# Properties predicted by machine learning for possibly hypothetical materials (not calculations)

amorphous Si-P-O-N (cation ratio Si:P = 81:19, N/(N+O) = 0.58) by ML-r2SCAN+rVV10 (remark: a learned potential made the glass) => formation energy -1.66 eV/atom